Estimates, from a fitted model

For each compound: ML-estimated lattice constant a [Angstrom]; ML-estimated formation enthalpy [eV/atom]
La3AlFeSe7 (P63) is 10.72, -1.7
Li2Mg2W3O12 (P213) is 8.75, -2.5
Mn3Ni2C (Fd-3m) is 7.18, -0.14
CsZn4Ga4B12O28 (P-43m) is 7.96, -2.5
YSrEuO4 (I4/mmm) is 5.190, -3.6
RbFe2Sb2 (I4/mmm) is 4.130, -0.21
GaY2ClO4 (P4/mmm) is 4.801, -3.2
Al3Sb5Cl12 (R3c) is 12.27, -1.2